Estimates for ideal, clean interfaces

crystal & functional & remark & work of separation [J/m²] \\
\hline
orthorhombic ScGe (010) grown on orthorhombic InSbS3 (001) & ML-r2SCAN+rVV10 & this method failed a lab check: work of separation & 1.5 \\
P6422 TaSi2(10-11) on Cmcm TlI(010) & ML-r2SCAN+rVV10 & this method failed a lab check: work of separation & 0.6 \\